Calculated results with some random noise added

When a nearest-neighbor pair of a N_O substitution and arsenic replacing a germanium atom in argutite (GeO2) is calculated with approximate HSE06, the binding energy for all-neutral constituents is 2.14 eV. We ran approximate HSE06 on the Al_Y-Zr_Y pair in cubic Y2O3 and found that its ε(0/-1) measured down from the conduction band edge is 0.22 eV.